ML-r²SCAN+rVV10 predicts that amorphous Se oxynitride with 18% N (remark: a learned potential made the glass) has a formation energy of -0.9 eV/atom.
ML-DFT-r2SCAN gives a-Ca-W-Fe-Hf (29 at.% W, 17 at.% Fe and 9 at.% Hf, balance Ca) (remark: a learned potential made the glass) a formation energy of 0.3 eV/atom.
ML-r²SCAN+rVV10 gives non-crystalline HfMgON (33.1 at.% Hf, 5 at.% Mg, 43.3 at.% O and 18.6 at.% N) (remark: a learned potential made the glass) a formation energy of -3.0 eV/atom.
ML-r²SCAN+rVV10 predicts that non-crystalline C:H (49 at.% H, mass density 1.895 g cm⁻³) (remark: a learned potential made the glass) has a formation energy of 0.1 eV/atom.
ML-r²SCAN+rVV10 predicts that amorphous Sb18Ag11Se52Te19 (remark: a learned potential made the glass) has a formation energy of 0.0 eV/atom.
ML-r²SCAN+rVV10 gives amorphous Sr48Zr29Ga23 oxide (remark: a learned potential made the glass) a formation energy of -3.1 eV/atom.
ML-r²SCAN+rVV10 gives non-crystalline zirconium lanthanum oxide (Zr0.59La0.41O1.795) (remark: a learned potential made the glass) a formation energy of -3.7 eV/atom.
ML-r²SCAN+rVV10 predicts that amorphous Ge16Sb77Se7 (remark: a learned potential made the glass) has a formation energy of 0.1 eV/atom.